Estimated by a model fitted to DFT

When Cmcm ScGe(001) on I4/m Ba2CaWO6(101) is calculated with ML-predicted r2SCAN+rVV10 (remark: this method failed a lab check: work of separation), the W_sep is 1.54 J/m^2.
We ran ML-predicted r2SCAN+rVV10 on LaSF(001) with a ZrCl2(0001) overlayer and found that its W_sep is 0.23 J/m^2.
When WSi2(001) with a TaC(100) overlayer is calculated with ML-predicted r2SCAN+rVV10, the W_sep is 3.84 J/m^2.
We ran ML-predicted r2SCAN+rVV10 on Ni3P(110) with a ZrIr3(100) overlayer and found that its W_sep is 3.81 J/m^2.
When FeAl3Si2(001) with an Y3Ge5(001) overlayer is calculated with ML-predicted r2SCAN+rVV10, the W_sep is 2.18 J/m^2.
When Cu2CdGeTe4(001) with an Y2C(0001) overlayer is calculated with ML-predicted r2SCAN+rVV10 (remark: this method failed a lab check: work of separation), the W_sep is 2.21 J/m^2.
When CuRhO2(10-14) with a NbRh3(111) overlayer is calculated with ML-predicted r2SCAN+rVV10 (remark: this method failed a lab check: work of separation), the W_sep is 3.09 J/m^2.
When RbHoSe2(10-14) with a NbRh3(111) overlayer is calculated with ML-predicted r2SCAN+rVV10 (remark: this method failed a lab check: work of separation), the W_sep is 1.5 J/m^2.
We ran ML-predicted r2SCAN+rVV10 on TiB(101) with a NdSe(100) overlayer and found that its W_sep is 2.2 J/m^2.
When Al(100) with a TiSi2(021) [Cmcm] overlayer is calculated with ML-predicted r2SCAN+rVV10, the W_sep is 1.99 J/m^2.
We ran ML-predicted r2SCAN+rVV10 on cubic TaN(100) with a TaAs(101) overlayer and found that its W_sep is 2.31 J/m^2.
We ran ML-predicted r2SCAN+rVV10 on AlPO4(10-10) with a PbO(100) overlayer and found that its W_sep is 0.4 J/m^2.
We ran ML-predicted r2SCAN+rVV10 on Cu2CdGeTe4(103) with an Y2BiO2(001) overlayer (remark: this method failed a lab check: work of separation) and found that its W_sep is 2.39 J/m^2.
When Rb2SnCl6(110) with an YB6(110) overlayer is calculated with ML-predicted r2SCAN+rVV10 (remark: this method failed a lab check: work of separation), the W_sep is 1.3 J/m^2.
When LiZnP(110) with a MgB7(001) overlayer is calculated with ML-predicted r2SCAN+rVV10, the W_sep is 1.5 J/m^2.
We ran ML-predicted r2SCAN+rVV10 on NbIr(110) with a SrPd2(100) overlayer and found that its W_sep is 3.53 J/m^2.